Surrogate-model predictions

| Crystal | Symmetry | Case | Theory | Result |
|---|---|---|---|---|
| monoclinic hafnia | - | nearest-neighbor Lu_Hf–As_O pair | ML-estimated HSE06 hybrid DFT | pairing energy (As_O (q = -1) + Lu_Hf (q = -1) -> (As_O-Lu_Hf) (q = -2), positive if bound) -0.22 eV |
| hexagonal gallium(III) nitride | - | nearest-neighbor Mn_i–As_Ga pair | ML-HSE06 hybrid DFT | pairing energy (neutral pair from neutral constituents, positive if bound) 1.02 eV |
| alpha-Al2O3 | R-3c | F on O's site next to Nb on Al's site | estimated HSE06 hybrid DFT | pairing energy (F_O (q = +1) + Nb_Al (q = +1) -> (F_O-Nb_Al) (q = +2), positive if bound) -0.43 eV |
| 2H-aluminum nitride | - | nearest-neighbor N_i–Li_Al pair | surrogate HSE06 hybrid DFT | pairing energy (neutral pair from neutral constituents, positive if bound) 3.68 eV |
| 3C-silicon carbide | - | nearest-neighbor Cl_C–Al_Si pair | estimated HSE06 hybrid DFT | pairing energy (Al_Si (q = -1) + Cl_C (q = +1) -> (Al_Si-Cl_C) (q = 0), positive if bound) 1.37 eV |
| β-silicon nitride | - | nearest-neighbor Sn_Si–Be_Si pair | surrogate HSE06 hybrid DFT | pairing energy (EF = Ev + Eg/2, positive if bound) 0.13 eV |
| 2H-tungsten disulphide | P6_3/mmc, No. 194 | nearest-neighbor As_W–As_W pair | estimated HSE06 hybrid DFT | pairing energy (As_W (q = -1) + As_W (q = 0) -> (As_W-As_W) (q = -1), positive if bound) 0.03 eV |
| C-type yttria | - | nearest-neighbor F_i–Se_O pair | ML-HSE06 hybrid DFT | pairing energy (neutral pair from neutral constituents, positive if bound) 1.18 eV |
| hexagonal La2O3 | P-3m1 | Nb on La's site next to Zr on La's site | ML-estimated HSE06 hybrid DFT | pairing energy (Nb_La (q = -1) + Zr_La (q = -1) -> (Nb_La-Zr_La) (q = -2), positive if bound) 0.37 eV |
| alpha-quartz SiO2 | P3221 | S on O's site next to interstitial F | estimated HSE06 hybrid DFT | pairing energy (S_O (q = +1) + F_i (q = +1) -> (S_O-F_i) (q = +2), positive if bound) 2.76 eV |
| wurtzite zinc(II) oxide | P6_3mc, No. 186 | nearest-neighbor N_i–C_i pair | estimated HSE06 hybrid DFT | pairing energy (EF = Ev + Eg/2, positive if bound) 2.71 eV |
| CuAu-I ordered InGaAs2 | - | nearest-neighbor Sc_Ga–Cu_In pair, chemically ordered alloy | estimated HSE06 hybrid DFT | pairing energy (Cu_In (q = -2) + Sc_Ga (q = 0) -> (Cu_In-Sc_Ga) (q = -2), positive if bound) 0.06 eV |